Surrogate-model predictions

hexagonal SrPd5(0001)/tetragonal MgH2(101) / ML-estimated r2SCAN+rVV10 (remark: this method failed a lab check: work of separation) / ideal work of separation 2.82 J/m2
Ta(110) on top of Na2O(110) (antifluorite structure) / ML-estimated r2SCAN+rVV10 (remark: this method failed a lab check: a work of adhesion's change between two substrates) / ideal work of separation 1.91 J/m2
tetragonal Mo5Ge3(101)/rhombohedral BiAlO3(11-20) / ML-estimated r2SCAN+rVV10 (remark: this method failed a lab check: work of separation) / ideal work of separation 2.6 J/m2
tetragonal TiAlN2(001) [rock salt (100)]/cubic NaBr(110) / ML-estimated r2SCAN+rVV10 (remark: this method failed a lab check: work of separation) / ideal work of separation 0.56 J/m2
cubic KI(100)/cubic LiCl(100) / ML-estimated r2SCAN+rVV10 / ideal work of separation 0.23 J/m2
P42/mnm ZnF2(100) on Immm Na2PtO2(010) / ML-estimated r2SCAN+rVV10 / ideal work of separation 1.1 J/m2
cubic Ir(111)/hexagonal CaIn2P2(0001) / ML-estimated r2SCAN+rVV10 (remark: this method failed a lab check: work of separation) / ideal work of separation 2.89 J/m2
rhombohedral CaSnO3(10-14)/tetragonal Ga2AsP(100) [zincblende (110)] / ML-estimated r2SCAN+rVV10 / ideal work of separation 1.27 J/m2